## ZnCO3(10-14)/AlSb(110) interface
ML-r²SCAN+rVV10 results
remark: this method failed a lab check
interfacial work of separation: 0.7 J m⁻²

## Pm(0001)/tetragonal PbTiO3(100) interface
ML-r²SCAN+rVV10 results
remark: this method failed a lab check
interfacial work of separation: 2.8 J m⁻²

## Cr2AlC(0001)/ScAl3(100) interface
ML-r²SCAN+rVV10 results
remark: this method failed a lab check
interfacial work of separation: 4.4 J m⁻²

## tetragonal BaTiO3(100)/WS2(0001) interface
ML-r²SCAN+rVV10 results
remark: this method failed a lab check
interfacial work of separation: 0.5 J m⁻²

## CrGeTe3(0001)/Pd5B2(100) interface
ML-r²SCAN+rVV10 results
remark: this method failed a lab check
interfacial work of separation: 1.4 J m⁻²

## Ti5Si4(001)/Ag2SiO3(011) interface
ML-r²SCAN+rVV10 results
remark: this method failed a lab check
interfacial work of separation: 3.1 J m⁻²

## C2/m Sc2Si2O7(110) on Fm-3m La(111)
ML-r²SCAN+rVV10 results
remark: this method failed a lab check
interfacial work of separation: 1.6 J m⁻²

## TiN(100)/Y2Si2O7(110) interface
ML-r²SCAN+rVV10 results
remark: this method failed a lab check
interfacial work of separation: 1.1 J m⁻²

## Mo2B(001)/Ca3AsN(100) interface
ML-r²SCAN+rVV10 results
remark: this method failed a lab check
interfacial work of separation: 1.6 J m⁻²

## Fd-3m YNi2(111) on 4H SiC(11-20)
ML-r²SCAN+rVV10 results
remark: this method failed a lab check
interfacial work of separation: 3.4 J m⁻²

## NbB2(10-11)/Si(111) interface, lattice match 4
ML-r²SCAN+rVV10 results
remark: this method failed a lab check
interfacial work of separation: 2.5 J m⁻²

## P6/mmm TaB2(10-11) on Pm-3m NdZn(111)
ML-r²SCAN+rVV10 results
remark: this method failed a lab check
interfacial work of separation: 2.7 J m⁻²

## Ar(100)/Nb3Si(100) interface
ML-r²SCAN+rVV10 results
remark: this method failed a lab check
interfacial work of separation: 0.3 J m⁻²

## cubic La(100)/AuSn(10-11) interface, lattice match 2
ML-r²SCAN+rVV10 results
remark: this method failed a lab check
interfacial work of separation: 2.8 J m⁻²

## CuSe2(010)/Co2B(211) interface
ML-r²SCAN+rVV10 results
remark: this method failed a lab check
interfacial work of separation: 2.1 J m⁻²

## Bi2Se3(0001)/GeSe(100) interface
ML-r²SCAN+rVV10 results
remark: this method failed a lab check
interfacial work of separation: 0.3 J m⁻²

## YbPd(111)/Re(0001) interface
ML-r²SCAN+rVV10 results
remark: this method failed a lab check
interfacial work of separation: 3.3 J m⁻²

## cubic GeTe(110)/Ir3Si(110) interface
ML-r²SCAN+rVV10 results
remark: this method failed a lab check
interfacial work of separation: 3.4 J m⁻²

## WSi2(110)/ZrSiS(001) interface
ML-r²SCAN+rVV10 results
remark: this method failed a lab check
interfacial work of separation: 1.2 J m⁻²

## cubic ZnS(110)/BaAgSb(0001) interface
ML-r²SCAN+rVV10 results
remark: this method failed a lab check
interfacial work of separation: 0.4 J m⁻²

## I4/mmm Sr2TiO4(001) on P63/mmc Zr(0001)
ML-r²SCAN+rVV10 results
remark: this method failed a lab check
interfacial work of separation: 1.9 J m⁻²

## NdSe(100)/SiC(110) [F-43m] interface
ML-r²SCAN+rVV10 results
remark: this method failed a lab check
interfacial work of separation: 2.0 J m⁻²

## C2/m SrBi2O4(100) on P4/nmm AgLaOS(001), fit 3
ML-r²SCAN+rVV10 results
remark: this method failed a lab check
interfacial work of separation: 0.7 J m⁻²

## CoGa(110)/TaS3(10-1) interface
ML-r²SCAN+rVV10 results
remark: this method failed a lab check
interfacial work of separation: 0.9 J m⁻²